Compound; Space group; Functional; Mean electron mass [electron masses]
K2InCl3F2; P212121; ML-r2SCAN; 0.66
Hf3P2S3; R-3m; ML-r2SCAN; 0.41
LiFeTi2O6; R3; ML-r2SCAN+U; 17.4
(NH4)2In2Gd2As4O16(OH)2; P-1; ML-r2SCAN; 0.47
Li3BiS3; R-3; ML-r2SCAN; 0.78
V2IBr3; C2/m; ML-r2SCAN+U+rVV10; 3.0
Al3BiAu2Se5; Pc; ML-r2SCAN+rVV10; 0.39
In3YSe6; P-1; ML-HSE06 with spin-orbit coupling where it matters, over all directions; 0.235
LiTaRuSi; F-43m; ML-r2SCAN; 0.36
Zn5Re3O15(IO3); P63cm; ML-r2SCAN; 11.4
TlZrF5; Immm; ML-r2SCAN; 1.14
Sr2Ca7F18; P-1; ML-r2SCAN; 0.62
Mg2SnSe4; Pnma; ML-r2SCAN+rVV10; 0.49
CoMnCrO4; P4122; ML-r2SCAN+U; 1.80
BeFeTe2; P-4m2; ML-r2SCAN+rVV10; 2.70
ZnCu3F8; C222; ML-r2SCAN+U; 16.6
KFeP2S7; P21/c; ML-r2SCAN+U; 19.5
Rb2FNp3O12; R-3m; ML-r2SCAN; 14.2
SrO2; Pnma; ML-r2SCAN; 0.82
Cu2CoScO5; C2/m; ML-r2SCAN+U; 2.9
MgCd3TeS3; P3m1; ML-r2SCAN+rVV10; 0.177
Ag3AuSCl3F; P1; ML-r2SCAN; 0.99
BaRu2O6; P42/mnm; ML-r2SCAN; 1.91
NaGaO2; C2/c; ML-r2SCAN+rVV10; 0.37
Pb4Se3I2; C2/m; ML-r2SCAN+rVV10; 0.29
InAu3F12; R-3c; ML-r2SCAN; 3.7
CrTaO4; Pmc21; ML-r2SCAN+U; 1.37
KSr2Hg2Bi2P; C2; ML-r2SCAN; 0.151
NaRu(PO4)2; R-3; ML-r2SCAN; 4.2
Ag2PaTe2Se; Pnma; ML-r2SCAN; 5.3
C5H9N2O8Yb; C2221; ML-r2SCAN+U; 48
Cu2MgSiSe4; P63/mmc; ML-r2SCAN+rVV10; 0.220